Machine-learning estimates, not calculations

compound, case, method, charge-conserving binding energy for Cu_i(+1) + K_i(+1) → Cu_i–K_i(+2) [eV]
m-HfO2, Cu_i defect as a nearest neighbour of K at an interstitial site, ML-predicted HSE06, -0.02